At the ML-r2SCAN level, Ge<sub>2</sub>La<sub>6</sub>NiS<sub>14</sub> [P3] shows a mean lattice thermal conductivity with one isotope of each element at 300 K by the Boltzmann equation in r2SCAN of 1.67 W/(m K). According to ML-r2SCAN, Cr<sub>5</sub>CsSe<sub>8</sub> [C2/m] (at 300 K) has an isotopically pure lattice thermal conductivity of 3.4 W/(m K). At the ML-r2SCAN+U level, Ni<sub>15</sub>O<sub>16</sub> [R3c] (at 300 K) shows an isotopically pure lattice thermal conductivity of 11.4 W/(m K). At the ML-r2SCAN level, C<sub>20</sub>H<sub>32</sub>CoN<sub>6</sub>O<sub>12</sub> [P-1] (temperature: 300) shows a mean lattice thermal conductivity with one isotope of each element at 300 K by the Boltzmann equation in r2SCAN of 1.89 W/(m K). At the ML-r2SCAN level, Al<sub>3</sub>O<sub>6</sub>Tm [C2/c] (at 300 K) shows an isotopically pure lattice thermal conductivity of 8.4 W/(m K). According to ML-r2SCAN+rVV10, In3AsSe2S [Cm] (temperature: 300) has a mean lattice thermal conductivity with one isotope of each element at 300 K by the Boltzmann equation in r2SCAN of 3.9 W/(m K). According to ML-r2SCAN+rVV10, CaS<sub>2</sub>Se<sub>2</sub>Y<sub>2</sub> [Cccm] (at 300 K) has an isotopically pure lattice thermal conductivity of 3.4 W/(m K). At the ML-r2SCAN level, Y2Hf2Mg2Zr8As2O31 [P1] (at 300 K) shows an isotopically pure lattice thermal conductivity of 3.8 W/(m K).